Wherever a method is named below, the value is a machine-learned estimate of what it would give, not a calculation or measurement. Some random noise has been added.

Within the ML-HSE06 approximation, the trapping energy (energy released when the neutral cluster binds one more neutral interstitial) for the complex formed when the N_i defect joins a vacant site bordered by one Sn in substitutional positions in silicon takes the value 3.4 eV.
For the relaxed adhesion energy (work per area to split the interface, minimized over which surface keeps the impurity) of the Ag(111)/NiGe(111) (MnP structure) stack with 8.6 atoms/nm² of F between the layers (remark: not checked against measurements), ML-r2SCAN yields 0.77 J/m2.
Property: separation energy per unit area (after relaxation, impurity kept on the side that minimizes the energy); system: LaPO4(010) (monazite structure) coated with TiN(001), with F at 1/4 monolayer coverage at the boundary (remark: not checked against measurements); ML-r2SCAN value: 1.0 J/m2.
When an extra Ag atom between lattice sites at the interface of Ge(001) with an overlayer of Mo (remark: an idealized interface) is treated with ML-r2SCAN, the solute segregation energy (energy with the dopant at its preferred interface site less that with it in the semiconductor) is -1.8 eV.
The value we adopt for the ML-r2SCAN dopant segregation energy (best interface site relative to the semiconductor interior, negative if the interface is preferred) of interstitial Fe at the boundary between Si(110) and a film of YCu5 (relaxed from COD 2106139) (remark: an idealized interface) is -2.2 eV.
For reference, the ML-HSE06 pairing energy (isolated neutral defects minus neutral pair, positive if bound) for Fe at an interstitial site adjacent to the C_O substitutional defect in GeO2 (P3121) is 5.0 eV.
We consider the Cr(110)/tungsten carbide-type TaN(10-10) stack with 1.1e15 B atoms per square centimetre between the layers (remark: this method has passed no lab check, and failed one on pairs that react), for which the ML-r2SCAN+rVV10 relaxed separation work is 2.3 J/m².
The predicted binding energy (neutral pair relative to its separate neutral parts, positive if bound) for a single Li atom replacing Ge as a nearest neighbour of the Ni interstitial in germanium, using ML-HSE06, is 2.76 eV.
ML-HSE06 predicts the binding energy (energy released when two neutral defects form a neutral pair) for interstitial H adjacent to interstitial H in SiGe, ordered as zinc blende (the real alloy is random) to be 2.1 eV.
The ML-r2SCAN result for the best-site segregation energy (interface minus semiconductor interior) of interstitial Ti at the interface that Si(111) forms with Ca2N (remark: an idealized interface) is -0.9 eV.
